# Output of a DFT surrogate for materials that may not exist (not first-principles results)

1. amorphous As93Y7 oxide: an ML model of a learned potential density (d) 3.63 g/cm^3
2. amorphous La<sub>2</sub>O<sub>3</sub>–Al<sub>2</sub>O<sub>3</sub>–Ta<sub>2</sub>O<sub>5</sub>–SiO<sub>2</sub> (41.8 mol% La<sub>2</sub>O<sub>3</sub>, 21.8 mol% Al<sub>2</sub>O<sub>3</sub>, 18.2 mol% Ta<sub>2</sub>O<sub>5</sub>, 18.2 mol% SiO<sub>2</sub>): an ML model of a learned potential density (d) 5.74 g/cm^3
3. amorphous Ga<sub>11</sub>Si<sub>21</sub>Se<sub>68</sub> (at.%): an ML model of a learned potential density (d) 3.54 g/cm^3
4. amorphous As24S63Se13: an ML model of a learned potential density (d) 2.87 g/cm^3
5. amorphous S<sub>60</sub>Se<sub>30</sub>Si<sub>10</sub>: an ML model of a learned potential density (d) 2.50 g/cm^3
6. amorphous As46La46Mg8 oxynitride with 20% N: an ML model of a learned potential density (d) 5.25 g/cm^3
7. amorphous SiO<sub>2</sub>–La<sub>2</sub>O<sub>3</sub>–Y<sub>2</sub>O<sub>3</sub> (62.1 mol% SiO<sub>2</sub>, 31 mol% La<sub>2</sub>O<sub>3</sub>, 6.9 mol% Y<sub>2</sub>O<sub>3</sub>): an ML model of a learned potential density (d) 4.65 g/cm^3
8. amorphous SiO<sub>2</sub>–Y<sub>2</sub>O<sub>3</sub>–Al<sub>2</sub>O<sub>3</sub> (64.9 mol% SiO<sub>2</sub>, 20.3 mol% Y<sub>2</sub>O<sub>3</sub>, 14.9 mol% Al<sub>2</sub>O<sub>3</sub>): an ML model of a learned potential density (d) 3.30 g/cm^3
9. amorphous Si62La38 oxynitride with 21% N: an ML model of a learned potential density (d) 4.25 g/cm^3
10. amorphous Sc<sub>0.39</sub>Ti<sub>0.32</sub>Si<sub>0.29</sub>O<sub>1.1</sub>N<sub>0.47</sub>: an ML model of a learned potential density (d) 3.70 g/cm^3
11. amorphous SiO<sub>2</sub>–Sc<sub>2</sub>O<sub>3</sub>–SrO (63 mol% SiO<sub>2</sub>, 21.2 mol% Sc<sub>2</sub>O<sub>3</sub>, 15.8 mol% SrO): an ML model of a learned potential density (d) 3.08 g/cm^3
12. amorphous Ge<sub>34</sub>As<sub>17</sub>S<sub>49</sub> (at.%): an ML model of a learned potential density (d) 3.38 g/cm^3
13. amorphous Ge<sub>13</sub>As<sub>51</sub>Sb<sub>15</sub>Te<sub>21</sub> (at.%): an ML model of a learned potential density (d) 5.26 g/cm^3
14. amorphous Ge<sub>23</sub>Si<sub>18</sub>Sb<sub>5</sub>S<sub>54</sub> (at.%): an ML model of a learned potential density (d) 2.61 g/cm^3
15. amorphous La<sub>2</sub>O<sub>3</sub>–Al<sub>2</sub>O<sub>3</sub>–TiO<sub>2</sub> (55.7 mol% La<sub>2</sub>O<sub>3</sub>, 33 mol% Al<sub>2</sub>O<sub>3</sub>, 11.3 mol% TiO<sub>2</sub>): an ML model of a learned potential density (d) 5.11 g/cm^3
16. amorphous SiO<sub>2</sub>–Y<sub>2</sub>O<sub>3</sub>–SrO (72.1 mol% SiO<sub>2</sub>, 9.3 mol% Y<sub>2</sub>O<sub>3</sub>, 18.6 mol% SrO): an ML model of a learned potential density (d) 3.16 g/cm^3